# A fitted model's guesses for real and hypothetical materials

monoclinic C16H14N8S2 (P2_1/c, No. 14) was studied in ML-hybrid DFT (HSE06), where its estimated band-gap energy equals 3.40 eV.
Within ML-DFT (r2SCAN), hexagonal Ba-Sr-Hf compound Ba3Sr3Hf (P6_3/m, No. 176) is found to have a bulk modulus K of 11.7 GPa.